Surrogate-model predictions

Q: What does ML-predicted HSE06 give for the P_C-Te_C associate in cubic diamond (carbon)?
A: The binding energy (neutral defects, energy released on pairing) is 0.78 eV.

Task: estimate the surrogate HSE06 result for the V_Si-Naᵢ associate in diamond cubic elemental silicon.
Answer: binding energy (p-type limit, EF = Ev, energy released on pairing) 0.29 eV

Task: estimate the ML-HSE06 result for B on Hf's site next to Zr on Hf's site in monoclinic HfO2 (P21/c).
Answer: binding energy ((B_Hf-Zr_Hf)⁰ formed from B_Hf⁰ + Zr_Hf⁰, energy released on pairing) 0.05 eV

Task: estimate the ML-predicted HSE06 result for the N_O-Sc_Al associate in α-aluminum(III) oxide (remark: shallow levels aren't counted).
Answer: (+3/+1) thermodynamic transition level below the conduction band edge 7.07 eV

Task: estimate the ML-estimated HSE06 result for the Mo_Zr-Oᵢ associate in monoclinic zirconium(IV) oxide (No. 14).
Answer: binding energy (Fermi level at the host's own trapped hole's level, energy released on pairing) -1.32 eV

Task: estimate the ML-HSE06 result for C migration by the interstitial mechanism in ZrSiO4 (I41/amd) (zircon-type, charge -2).
Answer: migration barrier 1.36 eV

Task: estimate the estimated HSE06 result for Sb on Si's site next to interstitial N in 4H-SiC (P63mc).
Answer: binding energy (neutral defects, energy released on pairing) 1.58 eV

Q: What does ML-predicted HSE06 give for the Hf_Ga-Zr_Ga associate in alpha-gallium mononitride?
A: The binding energy (neutral defects, energy released on pairing) is -0.19 eV.

Q: What does ML-HSE06 give for the P_O-Cuᵢ associate in rutile titanium(IV) oxide (remark: shallow levels aren't counted)?
A: The (+6/0) thermodynamic transition level above the valence band edge is 2.03 eV.

Task: estimate the ML-predicted HSE06 result for the Ca_Ge-S_O associate in hexagonal germanium(IV) oxide.
Answer: binding energy ((Ca_Ge-S_O)⁰ formed from Ca_Ge⁰ + S_O⁰, energy released on pairing) 2.73 eV